Approximate values: calculated results with some random noise added.

In this work, the metastable (-1/-2) thermodynamic transition level above the valence band edge for a B–H defect pair (B_Be–H_i) in bromellite (BeO) at the approximate HSE06 level is about 6.71 eV.
Approximate r2SCAN puts the metastable (0/-1) thermodynamic transition level above the valence band edge for an As–H defect pair (As_Ga–H_i) in zincblende GaAs at 0.58 eV.
Note that the approximate HSE06 metastable (0/-1) thermodynamic transition level above the valence band edge for a F–Y defect pair (F_O–Y_Hf) in HfO2 (Pca21) is 5.95 eV.
With approximate HSE06, the metastable (-1/-2) thermodynamic transition level above the valence band edge for Y on Hf's site next to a vacancy of O in HfZrO4 (Pc, an ordered alloy) is 5.39 eV.
Density functional theory with approximate r2SCAN puts the metastable (+1/0) thermodynamic transition level above the valence band edge for Ta on Hf's site next to interstitial H in HfO2 (Pca21) at 1.8 eV.
Method: approximate r2SCAN; property: metastable (+1/0) thermodynamic transition level above the valence band edge; structure: N on O's site next to N on O's site in anatase TiO2 (I41/amd) (remark: a level of N_O–N_O may be missing); value: about 2.2 eV.
